amorphous HoO$_{1.09}$N$_{0.27}$–4H-SiC interface | ML-r2SCAN with hybrid band edges (remark: a learned potential made the glass; this method failed a lab check; 4f levels left out) | electron barrier height -0.28 eV
amorphous Al$_{0.5}$Pr$_{0.5}$O$_{1.29}$N$_{0.14}$–GaN interface | ML-r2SCAN with hybrid band edges (remark: a learned potential made the glass; this method failed a lab check; 4f levels left out) | electron barrier height 1.79 eV
amorphous P$_{0.5}$B$_{0.5}$O$_{1.71}$N$_{0.19}$–4H-SiC interface | ML-r2SCAN with hybrid band edges (remark: a learned potential made the glass; this method failed a lab check) | electron barrier height 4.20 eV
amorphous B$_{0.5}$Zn$_{0.5}$Te$_{0.76}$N$_{0.33}$–4H-SiC interface | ML-r2SCAN with hybrid band edges (remark: a learned potential made the glass; this method failed a lab check) | electron barrier height 0.73 eV